These calculated values have been blurred a little, so none is exact

Task: estimate the approximate r2SCAN meta-GGA result for Naᵢ migration in zinc-blende gallium arsenide (singly positive).
Answer: ΔEm for 3D migration 0.95 eV

Q: What does approximate HSE06 hybrid DFT give for Ca migration by the interstitial mechanism in SiGe in F-43m (ordered zinc-blende, charge +2)?
A: The ΔEm for 3D migration is 1.6 eV.

Task: estimate the approximate r2SCAN meta-GGA result for vacancy-mediated silicon diffusion on the titanium sublattice in rock-salt titanium carbide (remark: The C atoms round a vacancy of Ti can bond to each other in many ways, of which a search meets only some).
Answer: ΔEm for 3D migration 5.39 eV

Task: estimate the approximate HSE06 hybrid DFT result for Brᵢ migration in zircon-type hafnium silicate (singly positive).
Answer: migration barrier Em in the [0 0 1] direction 0.81 eV

Q: What does approximate r2SCAN meta-GGA give for vacancy-mediated cadmium diffusion on the calcium sublattice in fluorite-type calcium fluoride (doubly negative)?
A: The ΔEm for 3D migration is 2.16 eV.

Task: estimate the approximate HSE06 hybrid DFT result for Brᵢ migration in polar orthorhombic hafnia (singly positive).
Answer: migration barrier Em in the [1 0 0] direction 1.08 eV

Q: What does approximate r2SCAN meta-GGA give for Crᵢ migration in hexagonal boron nitride (singly positive, unpaired electrons: 5)?
A: The migration barrier within the (0 0 1) plane is 0.09 eV.

Task: estimate the approximate HSE06 hybrid DFT result for Pdᵢ migration in ordered zinc-blende GaInAs₂ (net charge 0).
Answer: migration barrier within the (0 0 1) plane 0.5 eV

Task: estimate the approximate r2SCAN meta-GGA result for Kᵢ migration in α-quartz germania (singly positive).
Answer: migration barrier Em in the [0 0 1] direction 0.42 eV

Task: estimate the approximate r2SCAN meta-GGA result for Oᵢ migration in fcc iridium.
Answer: ΔEm for 3D migration 2.43 eV

Task: estimate the approximate r2SCAN meta-GGA result for Snᵢ migration in wurtzite zinc oxide (doubly positive).
Answer: migration barrier within the (0 0 1) plane 0.73 eV

Q: What does approximate r2SCAN meta-GGA give for Mgᵢ migration in ordered crystalline IGZO (doubly positive)?
A: The migration barrier Em in the [0 1 0] direction is 0.54 eV.

Task: estimate the approximate r2SCAN meta-GGA result for vacancy-mediated magnesium diffusion on the titanium sublattice in hcp titanium.
Answer: migration barrier within the (0 0 1) plane 0.44 eV

Task: estimate the approximate HSE06 hybrid DFT result for vacancy-mediated hafnium diffusion on the tin sublattice in rutile tin dioxide (net charge -4) (remark: r2SCAN's barrier changed by -0.36 eV from the smaller supercell to the larger, so it may not be converged in the cell's size).
Answer: migration barrier Em in the [0 0 1] direction 3.13 eV